Estimates, from a fitted model

For each compound: ML-estimated high-frequency relative permittivity; ML-estimated highest phonon frequency [meV]; ML-estimated volume modulus [GPa]; ML-estimated energy gap [eV]
Fe₄LuGd₃O₁₂, 5.3 83.0 181 2.05
Li₂BaGeO₄, 3.13 96.2 79 5.62
Gd₃MoCl₃O₆, 4.42 97.2 96 3.12
PbTe₀.₉₅Se₀.₀₅, 31.3 4.49 41.4 0.29
TlLi₂Br₃, 3.67 24.8 18.7 4.22
ScMnAsO, 9.0 59.1 82 0.83
NiMnNd₂O₆, 5.5 79.6 170 1.47
MgSiSb2, 10.4 44.1 51 1.36
C₉S₂₂Sn₃, 4.04 182 7.8 3.10
Pt₀.₉₅Zn₀.₀₅Se₂, 18.2 28.9 53 0.96
As₀.₉₃P₀.₀₇, 15.0 45.2 36.7 0.67
Fe₄Ta₆O₁₉, 4.87 107 191 2.27
Eu₂Na₂O₃, 4.44 45.6 67 1.82
ZnSb₂Ge, 16.2 29.3 57 0.54
Bi0.37Y0.63VO4, 4.67 111 124 2.71
CoCa₃Li₃N₄, 5.2 105 78 1.22
ScAs3O9 [C2221], 3.05 125 51 4.94
Sn₄CaP₁₂, 13.0 53.2 46.4 1.00